Task: estimate the ML-r2SCAN+rVV10 result for I41/amd YSi2(001) on R-3m NaRhO2(10-14).
Answer: shortest film–substrate distance 1.7 Å

Task: estimate the ML-r2SCAN+rVV10 result for Fm-3m NiSi2(111) on Pbam Ca2SnO4(010).
Answer: shortest film–substrate distance 1.7 Å

Task: estimate the ML-r2SCAN+rVV10 result for face-centered cubic Au(111) on cubic AlAs(110).
Answer: shortest film–substrate distance 2.5 Å

Task: estimate the ML-r2SCAN+rVV10 result for tetragonal WB(001) on cubic PbTe(100).
Answer: shortest film–substrate distance 2.6 Å

Task: estimate the ML-r2SCAN+rVV10 result for cubic Ge(100) on monoclinic HfO₂(10-1).
Answer: shortest film–substrate distance 1.9 Å

Q: What does ML-r2SCAN+rVV10 give for Fm-3m SrO(100) on Cmc21 HfGeTe4(010)?
A: The shortest film–substrate distance is 3.0 Å.

Task: estimate the ML-r2SCAN+rVV10 result for tetragonal TiH₂(101) on B1 MgO(100).
Answer: shortest film–substrate distance 2.1 Å

Task: estimate the ML-r2SCAN+rVV10 result for rhombohedral perovskite LaCuO₃(11-20) on tetragonal KAgO(110).
Answer: shortest film–substrate distance 2.5 Å

Q: What does ML-r2SCAN+rVV10 give for cubic HfRu(110) on cubic ScS(100)?
A: The shortest film–substrate distance is 2.5 Å.

Task: estimate the ML-r2SCAN+rVV10 result for cubic GaAs(110) on sillenite-type Bi₁₂SiO₂₀(100), fit 2.
Answer: shortest film–substrate distance 1.9 Å

Task: estimate the ML-r2SCAN+rVV10 result for Fm-3m ZrC(100) on Imma Zn2SnO4(100) [spinel (110)].
Answer: shortest film–substrate distance 2.0 Å

Q: What does ML-r2SCAN+rVV10 give for tetragonal GeO₂(100) on orthorhombic SrGd₂O₄(001)?
A: The shortest film–substrate distance is 1.8 Å.

Q: What does ML-r2SCAN+rVV10 give for tetragonal NbAs(001) on t-HfO₂(100)?
A: The shortest film–substrate distance is 2.1 Å.

Task: estimate the ML-r2SCAN+rVV10 result for Fm-3m LiI(110) on Fm-3m SrSe(100).
Answer: shortest film–substrate distance 2.5 Å

Q: What does ML-r2SCAN+rVV10 give for TaN(10-10) (P-62m) on bixbyite Gd₂O₃(110)?
A: The shortest film–substrate distance is 2.0 Å.

Task: estimate the ML-r2SCAN+rVV10 result for P-3m1 CaZn2P2(10-11) on Fm-3m KI(110).
Answer: shortest film–substrate distance 2.9 Å

Task: estimate the ML-r2SCAN+rVV10 result for C11b TaNi₂(112) on TiSi₂(021) (Cmcm).
Answer: shortest film–substrate distance 2.2 Å

Q: What does ML-r2SCAN+rVV10 give for P4/nmm WO3(001) on P-6m2 NbN(10-11)?
A: The shortest film–substrate distance is 2.0 Å.

Q: What does ML-r2SCAN+rVV10 give for hexagonal NbN(10-11) on cubic Cu₃TaS₄(100)?
A: The shortest film–substrate distance is 2.2 Å.

Task: estimate the ML-r2SCAN+rVV10 result for wurtzite-stannite Cu₂MgSiS₄(010) on trigonal SiO₂(10-10).
Answer: shortest film–substrate distance 1.9 Å

Task: estimate the ML-r2SCAN+rVV10 result for B1 LiF(100) on monoclinic In₆S₇(101).
Answer: shortest film–substrate distance 2.5 Å

Q: What does ML-r2SCAN+rVV10 give for rhombohedral Al₄C₃(0001) on cubic GaN(100)?
A: The shortest film–substrate distance is 1.9 Å.

Q: What does ML-r2SCAN+rVV10 give for B3 AlSb(100) on D8m W₅Si₃(110)?
A: The shortest film–substrate distance is 2.5 Å.

Q: What does ML-r2SCAN+rVV10 give for rhombohedral Al₄C₃(0001) on cubic BaS(100)?
A: The shortest film–substrate distance is 2.6 Å.